# Machine-learning estimates for possibly hypothetical materials

We ran ML-RPBE on the (11-20) surface of Y2IrTe [R3m] and found that its vacuum work function is 3.3 eV.

We ran ML-r2SCAN+rVV10 on amorphous Si67B26Al7 oxynitride with 14% N (remark: a learned potential made the glass) and found that its formation energy E_f is -2.6 eV per atom.

We ran ML-DD-RSH-CAM on an O vacancy in Li10Ca2O7 [#164] (remark: further charges may be stable) and found that its trap level Et − Ev (+/0) is 5.2 eV.

We ran ML-r2SCAN+rVV10 with HSE06 band edges on a LaCuOS(102) (P4/nmm)/GeS(001) (Pnma) junction and found that its valence band step from GeS to LaCuOS is 0.1 eV.

When the (001) surface of SnGe2Si [I-42d] (from the bulk band edges) is calculated with ML-DFT (r2SCAN), the IP is 4.7 eV.

When a neutral Si vacancy in Si27As4 [#217] (at the Si-rich extreme) is calculated with ML-DFT (r2SCAN), the E_form is 2.9 eV.

When C13H9CoNO5 [P1] (at 300 K) is calculated with ML-r2SCAN+rVV10, the lattice contribution to thermal conductivity in the isotopically pure limit is 2.1 W m-1 K-1.

We ran ML-r2SCAN+rVV10 with HSE06 band edges on F-43m BeSe(110) on P63mc CdSe(10-10), fit 2 and found that its valence band step from CdSe to BeSe is -0.2 eV.